## Sr4AsTe2Br [I4/mmm, no. 139]
ML-r2SCAN + spin-orbit coupling results
spin-splitting coefficient αVB: 0.0000 eV Å

## NbFe10Te2O9 [P63/mmc]
ML-DFT (r2SCAN) results
energy change from FM to the most stable non-FM ordering: -60 meV per magnetic atom